Surrogate-model predictions

When the trigonal Ta2C(01-11)/B2 NdCd(111) interface is calculated with surrogate r2SCAN+rVV10, the interfacial work of separation is 2.58 J/m2.

We ran surrogate r2SCAN+rVV10 on the cubic LaZn(110)/cubic NbC(100) interface and found that its interfacial work of separation is 2.25 J/m2.

We ran surrogate r2SCAN+rVV10 on the orthorhombic Ca3SiO(110)/monoclinic Bi2O3(010) interface and found that its interfacial work of separation is 1.04 J/m2.

We ran surrogate r2SCAN+rVV10 on the tetragonal AgAlS2(110)/tetragonal Cu2HgGeS4(110) interface and found that its interfacial work of separation is 0.98 J/m2.

When the orthorhombic Bi2TeO6(010)/cubic Cu3VS4(100) interface is calculated with surrogate r2SCAN+rVV10, the interfacial work of separation is 0.79 J/m2.

When the D019 Ti3Al(0001)/β-Co(100) interface is calculated with surrogate r2SCAN+rVV10, the interfacial work of separation is 5.22 J/m2.

We ran surrogate r2SCAN+rVV10 on Fd-3m YIr2(110) on R-3c PrAlO3(11-20) (remark: this method failed a lab check: work of separation) and found that its interfacial work of separation is 2.16 J/m2.

We ran surrogate r2SCAN+rVV10 on the full-Heusler Co2FeAl(100)/orthorhombic BaPd(010) interface and found that its interfacial work of separation is 1.88 J/m2.

When C2/m Pt3Si(11-1) on P42/mnm MoO2(101) is calculated with surrogate r2SCAN+rVV10, the interfacial work of separation is 2.68 J/m2.

We ran surrogate r2SCAN+rVV10 on the CrSi2-type TaGe2(10-11)/cubic RbCl(110) interface (remark: this method failed a lab check: work of separation) and found that its interfacial work of separation is 0.45 J/m2.

We ran surrogate r2SCAN+rVV10 on the hexagonal PdTe(10-10)/cubic ScS(100) interface and found that its interfacial work of separation is 0.88 J/m2.

We ran surrogate r2SCAN+rVV10 on the tetragonal WSi2(001)/cubic spinel ZnAl2S4(100) interface (remark: this method failed a lab check: work of separation) and found that its interfacial work of separation is 1.27 J/m2.

When P4/nmm Ba2OTe(001) on Fm-3m CdO(100) is calculated with surrogate r2SCAN+rVV10, the interfacial work of separation is 0.62 J/m2.

We ran surrogate r2SCAN+rVV10 on Pm-3m TiTc(100) on R-3c Ni3C(10-14) and found that its interfacial work of separation is 4.51 J/m2.

We ran surrogate r2SCAN+rVV10 on the tetragonal Pt2Si(112)/cubic Li2Te(110) interface (remark: this method failed a lab check: work of separation) and found that its interfacial work of separation is 1.1 J/m2.

When the tetragonal CdSnAs2(101)/tetragonal AgInSe2(101) interface is calculated with surrogate r2SCAN+rVV10, the interfacial work of separation is 0.78 J/m2.

We ran surrogate r2SCAN+rVV10 on the cubic RuAl(111)/cubic Rb2PtCl6(111) interface (remark: this method failed a lab check: work of separation) and found that its interfacial work of separation is 1.26 J/m2.

We ran surrogate r2SCAN+rVV10 on the cubic TiRu(110)/tetragonal Ba2OTe(001) interface (remark: this method failed a lab check: work of separation) and found that its interfacial work of separation is 1 J/m2.

When the rhombohedral KDyS2(0001)/cubic Mg2Sn(111) interface is calculated with surrogate r2SCAN+rVV10, the interfacial work of separation is 0.71 J/m2.

We ran surrogate r2SCAN+rVV10 on the tetragonal MnGa(001)/cubic ThN(111) interface and found that its interfacial work of separation is 3.17 J/m2.

When the hexagonal V2AlC(0001)/wurtzite-stannite Cu2CdSiSe4(010) interface is calculated with surrogate r2SCAN+rVV10 (remark: this method failed a lab check: work of separation), the interfacial work of separation is 2.55 J/m2.

We ran surrogate r2SCAN+rVV10 on the orthorhombic PdGe(011)/orthorhombic PtSi(011) interface and found that its interfacial work of separation is 2.73 J/m2.

We ran surrogate r2SCAN+rVV10 on Pm-3m TiRe(111) on Fd-3m Pd13Te3(111) and found that its interfacial work of separation is 5.16 J/m2.

We ran surrogate r2SCAN+rVV10 on the full-Heusler Co2FeSi(100)/tetragonal FePt(101) interface and found that its interfacial work of separation is 4.55 J/m2.

We ran surrogate r2SCAN+rVV10 on the tetragonal PdHg(110)/hexagonal PdTe(10-10) interface and found that its interfacial work of separation is 1.28 J/m2.

When the cubic ZrRh3(110)/body-centered cubic Nb(110) interface is calculated with surrogate r2SCAN+rVV10, the interfacial work of separation is 5.07 J/m2.

We ran surrogate r2SCAN+rVV10 on a Cu3Au(111)/Ta2C(01−11) (anti-CdI2 structure) stack (remark: this method has passed no lab check, and failed one on pairs that react) and found that its interfacial work of separation is 3.13 J/m2.

When the cubic BaS(100)/orthorhombic SiS2(010) interface is calculated with surrogate r2SCAN+rVV10, the interfacial work of separation is 0.23 J/m2.

When the tetragonal Ba2ZrO4(001)/tetragonal SnO(001) interface is calculated with surrogate r2SCAN+rVV10, the interfacial work of separation is 0.27 J/m2.

When the face-centered cubic Pd(110)/A15 Nb3Au(110) interface is calculated with surrogate r2SCAN+rVV10, the interfacial work of separation is 5.13 J/m2.

We ran surrogate r2SCAN+rVV10 on the orthorhombic Ba2In2O5(100)/orthorhombic AlO2H(100) interface and found that its interfacial work of separation is 1.34 J/m2.

We ran surrogate r2SCAN+rVV10 on Cccm SrGa2Te4(010) on I41/amd HfSiO4(100) and found that its interfacial work of separation is 0.66 J/m2.